Estimates, from a fitted model

For each compound: ML-estimated band gap energy [eV]; ML-estimated H_V [gigapascals]
Ag3SCl | 1.23, 0.41
Lu4.8Al0.2GaS9 | 2.89, 4.6
I3Pb2SbSe2 | 1.54, 0.54
Nb0.85P0.15O2 | 2.44, 10
Ta2FeO5 (tantalum iron oxide) | 1.82, 9
LuIn3Te6 (lutetium indium telluride) | 0.85, 1.6
InCdPSe3 | 1.86, 2.0
Cr0.25Mo0.75O2 (chromium molybdenum oxide) | 0.94, 12
AlNaS6Se2 | 2.35, 1.2
As2GeMg | 1.49, 5.5
SrK0.64Ag1.36SnS4 | 2.12, 1.9
Tl0.16K1.84SnAs2S6 | 1.90, 0.61
CdCl12I2Mn3Na6 | 4.10, 0.73
H12O24Si6Sr6 (R-3) | 6.99, 3.7
Mn1.8Zn1.2O4 (manganese zinc oxide) (I41/amd) | 2.03, 8
LaP0.85Sb0.15 | 0.38, 4.4
Eu3Bi6S12Se6Rh4 | 0.72, 1.9
Bi1.6S1.1306Sb0.4I0.01O1.8384 | 1.47, 1.5
Al4GaSb5 (aluminum gallium antimonide) | 1.42, 4.0
CoHg4RuO5 (cobalt mercury ruthenium oxide) | 1.57, 2.7
Tl2In2GeSe6 | 1.88, 1.5
Cs2AgBi0.09Sb0.91Br6 | 2.14, 0.78
Ba3In0.95Ga0.05Se4Cl | 2.89, 2.0
K3AlS3 (potassium aluminum sulfide) | 3.85, 1.0